Machine-learning estimates (not first-principles results).

With ML-r²SCAN+rVV10, we obtain for LiHoS2 (space group Fd-3m) an electron effective mass of 0.45 m₀. Calculations on Co7Pt (space group Fmm2) with ML-r2SCAN yield a modulus of rigidity of 91 GPa. Calculations on In2Zr6Si2O(PO4)12 (space group I222) with ML-HSE06 yield an estimated bandgap energy of 5.93 eV. Calculations on Li16Ta2ON8 (space group R-3) with ML-r2SCAN yield an optical permittivity ε_opt of 4.19. With ML-HSE06 with spin–orbit coupling, we obtain for BaMg2Be3Se8 (space group C222) a mh* of 0.79 m₀. With ML-r2SCAN, we obtain for an isolated Cu solute atom in omega-phase titanium a heat of solution with respect to the pure elemental solute of 0.43 eV. With ML-r2SCAN, we obtain for a neutral O vacancy in O2Au5Al (space group Pbam) (O-rich) a defect formation enthalpy ΔHf of 1.94 eV. Calculations on monolayer GeS on In(001) with ML-r²SCAN+rVV10 with HSE06 band edges (remark: this method failed a lab check) yield a Schottky barrier Φn of 0.85 eV. Calculations on bilayer Mo3SeI7 with ML-r²SCAN+rVV10 (remark: this method failed a lab check) yield a work of adhesion of 0.243 J/m2. Calculations on Ba2Tb3Se6 (space group C2/m) with ML-r2SCAN yield a ρ(300 K) of 44.3 μΩ cm. With ML-r2SCAN, we obtain for RuPd4Tl5 (space group Pmmm) an estimated bandgap energy of 0.00 eV. Calculations on SrGe(BO3)2 (space group R-3) with ML-HSE06 yield an estimated bandgap energy of 6.55 eV. With ML-r²SCAN+rVV10 with HSE06 band edges, we obtain for 1L-GeS supported on NbSe2 (remark: this method failed a lab check) a Schottky barrier Φn of 2.14 eV. With ML-r2SCAN, we obtain for an isolated Au solute atom in zinc (space group P6/mmm) a heat of solution with respect to the pure elemental solute of -0.09 eV. Calculations on RaSnO3 (space group R3m) with ML-HSE06, on the structure from r²SCAN yield an ε∞ (HSE06) of 4.20. With ML-r²SCAN+U+rVV10, we obtain for tungsten tetrafluoride (space group P-1) a mh* of 9.4 m₀. Calculations on amorphous As52Al46Ti2 oxide with ML-r2SCAN (remark: a learned potential made the glass) yield an estimated bandgap energy with band tails included of 3.51 eV. With ML-r2SCAN, we obtain for Bi3Hf on amorphous Al2O3 (remark: a learned potential made the glass; this method failed a lab check) an effective workfunction Φ_eff of 4.15 eV. Calculations on CrCu3O2(SeO3)2I (space group Pmmn) with ML-r²SCAN+rVV10 (remark: without LO-TO splitting) yield a highest-frequency Γ mode without LO–TO splitting of 841 cm⁻¹. With ML-r²SCAN+rVV10 with HSE06 band edges, we obtain for Rh(001) on CaTiO3(001) (orthorhombic perovskite structure) a Schottky barrier Φn of 0.55 eV. Calculations on crystalline NbTaN2/amorphous HfO2, interfacial oxygen 2 nm⁻² with ML-r2SCAN (remark: a learned potential made the glass) yield an unrelaxed work of adhesion of 4.07 J/m2. Calculations on Hf3NbO (space group Pm-3m) with ML-r2SCAN yield a modulus of rigidity of 82 GPa. With an ML model of a dielectric-dependent hybrid with spin–orbit coupling, we obtain for the K0.5Na0.5NbO3/BaZr0.5Sn0.5O3 heterojunction grown on KNbO3(001) (remark: this method failed a lab check) a CBO (BaZr0.5Sn0.5O3 relative to K0.5Na0.5NbO3) of 3.35 eV. Calculations on Ni5RhN12 (space group C2/m) with ML-r²SCAN+rVV10 yield a plasma frequency of 2.00 eV.